trigonal Ti₄TaSr₃Ba₂O₁₄ [P3̄m1]
functional: ML-r2SCAN+U
ν: 0.25

monoclinic Au₇Ba₃Sb₄ [C2/m]
functional: ML-DFT (r2SCAN)
figure of merit ρ0λ: 37 ×10⁻¹⁶ Ω m²